The following values are all machine-learning estimates of the named functional's results, rather than calculations or measurements. Some random noise has been added.

For the pair binding energy for neutral pair from neutral constituents (energy cost of separating the pair) of interstitial N next to interstitial Zr in Si2N2O (Cmc21), ML-estimated DFT-HSE06 yields about 5.7 eV.
According to ML-estimated DFT-r2SCAN, the dopant segregation energy (positive if the dopant prefers the semiconductor interior to every interface site) for an interstitial Pt atom at the interface of LaSi2 on SiGe(110) (remark: an idealized interface) equals about -3.0 eV.
For a pair made of W on the Be site and As on the Be site (W(Be)–As(Be)) in wurtzite BeO, the association energy for neutral defects (positive = bound) expected from ML-estimated DFT-HSE06 is 1.6 eV.
If you need the stepwise interstitial binding energy for interstitial Li trapped by a cluster of four Ge substituted next to a vacancy in diamond cubic silicon (remark: all defects neutral), ML-estimated DFT-HSE06 gives 1.6 eV.
Density functional theory with ML-estimated DFT-r2SCAN puts the energy of segregation (dopant at the optimal interface site minus dopant in the semiconductor) for substitutional As on the Si site at the Si3Ge(001) face beneath a layer of amorphous Sc2O3 (remark: an idealized interface; a learned potential made the glass) at about -0.1 eV.
With ML-estimated DFT-r2SCAN, the relaxed separation work for an overlayer of RuAl(110) on CrB-type TaB(111) with N at 7.9 atoms per nm² at the buried interface (remark: not checked against measurements) is about 2.5 J m⁻².
Density functional theory with ML-estimated DFT-HSE06 puts the pair binding energy (neutral defects, isolated defects minus complex) for a complex of antimony on a lattice site and a chromium interstitial defect in diamond cubic Si (Fd-3m) at 0.17 eV.
We consider a substitutional N impurity adjacent to interstitial Cu in diamond cubic silicon, for which the ML-estimated DFT-HSE06 E_bind (neutral defects, positive = bound) is 1.2 eV.
The entry for substitutional Cr paired with an interstitial Cu atom in α-germanium records the ML-estimated DFT-HSE06 complex binding energy (neutral defects, isolated defects minus complex) as 2.0 eV.
What does ML-estimated DFT-HSE06 give for the E_bind (neutral pair from neutral constituents, positive if bound) of a complex of a substitutional Nb atom and a substitutional Nb atom in diamond-cubic Ge (#227)? about 0.81 eV.
